# A fitted model's guesses for known or invented materials

We ran ML-r2SCAN+rVV10 on Cs3AsS4 (I-43m) and found that its electron DOS mass mde is 1.01 m_0. We ran ML-DFT-r2SCAN on monoclinic intermetallic Y2Ni2Zn (C2/c) and found that its negative of the ratio of the real to the imaginary part of the permittivity at 633 nm is 0.18. We ran ML-r2SCAN+U on monoclinic Ba1 Mn3 O14 P4 (P21/c) and found that its average sound speed v_avg is 3.68 km s⁻¹. When trigonal intermetallic In2Sn7 (P-31m) is calculated with ML-DFT-r2SCAN, the width of the energy range where the principal components of Re ε differ in sign is 0.000 eV.